Estimated by a model fitted to DFT

estimated r2SCAN+rVV10 run on BaZnO₂(0001) (P3₁21) on top of LaInO₃(110) (Pnma) finished: work of separation W_sep = 2.03 J/m^2
estimated r2SCAN+rVV10 run on Co₂MnGa(110) (Fm3̄m) on top of RuAs₂(010) (Pnnm) (remark: this method failed a lab check: work of separation) finished: work of separation W_sep = 2.76 J/m^2
estimated r2SCAN+rVV10 run on P-421m BaTe3(100) on P-3c1 Mg4Nb2O9(0001) finished: work of separation W_sep = 0.35 J/m^2
estimated r2SCAN+rVV10 run on PmPo(100) (Fm3̄m) on top of Pt₂Ge₃(100) (Pnma) finished: work of separation W_sep = 1.81 J/m^2
estimated r2SCAN+rVV10 run on Pbam Ru5Si3(110) on P6/mmm ThNi2(10-10) finished: work of separation W_sep = 4.93 J/m^2
estimated r2SCAN+rVV10 run on CuAu(001) (P4/mmm) on top of RuSi(100) (P2₁3) (remark: this method failed a lab check: work of separation) finished: work of separation W_sep = 3.54 J/m^2
estimated r2SCAN+rVV10 run on R-3m PtTe(0001) on P-31m Ta2N(0001) finished: work of separation W_sep = 2.41 J/m^2
estimated r2SCAN+rVV10 run on P-6m2 LiPd(0001) on R-3m PtCoO2(0001) finished: work of separation W_sep = 5.65 J/m^2
estimated r2SCAN+rVV10 run on W(100) (Pm3̄n) on top of HfS₃(001) (P2₁/m) (remark: this method failed a lab check: work of separation) finished: work of separation W_sep = 2.78 J/m^2
estimated r2SCAN+rVV10 run on Ti₃Al(0001) (P6₃/mmc) on top of TiGe₂(010) (Fddd) finished: work of separation W_sep = 3.4 J/m^2
estimated r2SCAN+rVV10 run on Ni₃C(101̄4) (R3̄c) on top of ThIr₅(0001) (P6/mmm) finished: work of separation W_sep = 4.61 J/m^2
estimated r2SCAN+rVV10 run on TmAu(111) (Pm3̄m) on top of LaPd₃(100) (Pm3̄m) finished: work of separation W_sep = 3.35 J/m^2